Estimates for ideal, clean interfaces

Within estimated r2SCAN+rVV10, CuTe(001) [Pmmn] grown on YOF(0001) [R$\bar{3}$m] (remark: this method failed a lab check: work of separation) is found to have a work of separation of 0.29 J/m².
R-3c LaCuO3(01-12) on P-4m2 Ga2AsP(001) [zincblende (100)] was studied in estimated r2SCAN+rVV10 (remark: this method failed a lab check: work of separation), where its work of separation equals 3.12 J/m².
Within estimated r2SCAN+rVV10, FePd(001) [P4/mmm] grown on Mg(0001) [P6$_3$/mmc] is found to have a work of separation of 2.98 J/m².
Within estimated r2SCAN+rVV10, Mo(100) [Im$\bar{3}$m] grown on MnS(100) [Fm$\bar{3}$m] (remark: this method failed a lab check: work of separation) is found to have a work of separation of 2.34 J/m².